Estimates for ideal, clean interfaces

formula; method; work of separation (WoS) [J/m2]
Pm-3m Sc3InN(100) on I41/amd MoB(001); ML-estimated r²SCAN+rVV10; 4.1